# Neural-network predictions for possibly hypothetical materials (not first-principles results)

formula; space group; system; theory; result
tetragonal NaPaN₂; I4₁/amd, tetragonal; -; ML-r²SCAN shifted to the HSE06 gap+SOC; ordinary refractive index at 589 nm 2.7
orthorhombic Zn₂GaAlO₅; Ima2, orthorhombic; -; ML-DFT (r2SCAN); (e31,f²/ε)_max 3.5 GPa
triclinic Ra₆Nd₂MoW₂O₁₈; P-1, triclinic; -; ML-r²SCAN shifted to the HSE06 gap; reciprocal dispersive power 21
tetragonal Ba₃Fe₂O₅Br₂; I4/mmm, tetragonal; -; ML-r²SCAN+U+rVV10 shifted to the HSE06 gap; ordinary refractive index at 589 nm 2.1
Ba2Mg3O5; Cmc21; -; ML-r²SCAN+rVV10; magnetization M 0.00 μ_B/atom
orthorhombic Ca₄O₄Se₃; I2₁2₁2₁, orthorhombic; neutral selenium vacancy defect, Se-rich conditions; ML-DFT (r2SCAN); E_f (unrelaxed) 1.9 eV
orthorhombic ordered Ba₃Cu₂Sn₂.₄Ge₁.₆; Immm, orthorhombic; -; ML-DFT (r2SCAN); estimated band gap including spin-orbit coupling 0.0 eV
hexagonal Zr₆MnP₂; P-62m, hexagonal; -; ML-DFT (r2SCAN); product of bulk resistivity and mean free path (ρ0λ) along the optimal axis 16 ×10⁻¹⁶ Ω m²
rhombohedral Hf₃Cr₂Mn₇; R-3m, rhombohedral; -; ML-DFT (r2SCAN); ρλ figure of merit along the worst transport axis 27 ×10⁻¹⁶ Ω m²
monoclinic La₂Zn₆Ni₉Hg₂Au; C2/c, monoclinic; -; ML-DFT (r2SCAN); E_coh 3.4 eV/atom
interface between NiAl (110) and Ga₂O₃ (100) (β-gallia structure); -; -; ML-r²SCAN+rVV10; interfacial spacing d 2.2 Å
trigonal ScCo₂As; P-3m1, trigonal; -; ML-DFT (r2SCAN); relative change in magnetic moment per unit volumetric strain, (dM/M)/(dV/V) 1.8